Please note that all values here are machine-learned estimates of the indicated method's results, not actual calculations or measurements. Some random noise has been added.

The estimated HSE06 data give the E_b (positive if bound) for neutral pair from neutral constituents for a vacancy of Sc next to W on Sc's site in cubic Sc2O3 (Ia-3) as 4.4 eV.
Within the estimated r²SCAN+rVV10 approximation, the relaxed separation work (lower of the values for leaving the impurity on the film or on the substrate) for Cr(110) on LiCl(001) with nitrogen at an areal density of 12.3 nm^-2 between them (remark: this method failed a lab check: a work of adhesion's change between two substrates) takes the value about 0.3 J m⁻².
We consider the WGe$_{2}$/Si(111) interface with one indium atom in place of a host Si atom (remark: an idealized interface), for which the estimated r2SCAN segregation energy per dopant atom is -1.3 eV.
Q: What is the estimated r2SCAN dopant segregation energy (positive if the dopant prefers the semiconductor interior to every interface site) for platinum at an interstitial site at the interface that SiGe(100) forms with VRh$_{3}$ (relaxed from COD 1523066) (remark: an idealized interface)? A: -1.82 eV.
Note on tantalum at an interstitial site trapped by the vacancy-dopant cluster PV in silicon: trap binding energy (last interstitial only, all species neutral, positive if trapped) with estimated HSE06 is 3.3 eV.
We consider Sb(0001) on NaCl(001) with chlorine at 2.00 monolayer coverage where the two meet (remark: not checked against measurements), for which the estimated r2SCAN relaxed work of separation (cost per unit area of detaching the film, with the impurity on the more favourable face) is 0.1 J m⁻².
Within the estimated r²SCAN+rVV10 approximation, the relaxed work of separation (impurity left on the energetically preferred surface) for Cd(0001) deposited over 1.1e15 atoms/cm² of chlorine on B-terminated Ta$_{2}$B(001) (remark: this method has passed no lab check, and failed one on pairs that react) takes the value 0.74 J m⁻².
The estimated HSE06 value of the trap binding energy (last interstitial only, all species neutral, positive if trapped) for interstitial nickel trapped by the vacancy-centred Be3V cluster in diamond-cubic germanium (Fd-3m, cubic) is 1.59 eV.
For the complex formed by Zn at an interstitial site and a native Zr interstitial in monoclinic hafnium zirconate (Pc, monoclinic, ordered alloy), the E_b for neutral pair from neutral constituents (isolated defects minus complex) at the estimated HSE06 level of theory is about -1.0 eV.
Modelling substitutional lanthanum next to the molybdenum interstitial (La(Si)–Mo(i)) in silicon (Si) with estimated HSE06, one finds that the Eb for neutral pair from neutral constituents (positive if bound) is 2.6 eV.
